# Learned estimates of DFT results for possibly hypothetical materials (not calculations)

We ran ML-r²SCAN on a (213)-oriented In7La9O16Se8 surface (Amm2) and found that its surface energy σ is 0.81 J m⁻².

When a (110)-oriented ordered Y2Se1.5S1.5 surface (I-43d) is calculated with ML-r2SCAN+U, the surface energy σ is 0.75 J m⁻².

We ran ML-r²SCAN on a (10-14)-oriented C2O3 surface (R-3c) and found that its surface energy σ is 0.09 J m⁻².

We ran ML-r2SCAN+rVV10 on the (001) surface of VSe4I (C2/c) and found that its surface energy σ is 0.16 J m⁻².